# A fitted model's guesses for possibly hypothetical materials (not first-principles results)

Compound  Symmetry  Case  Method  Remark  Result
hexagonal Ru  P6₃/mmc, no. 194  single palladium impurity atom  ML-r2SCAN  -  solution energy E_sol (elemental solute reference) 0.7 eV
nickel monoaluminide (110) coating on Si-terminated lanthanum oxyorthosilicate (010) (X1 oxyorthosilicate structure)  -  -  ML-r2SCAN+rVV10  this method failed a lab check  work of separation 0.9 J m⁻²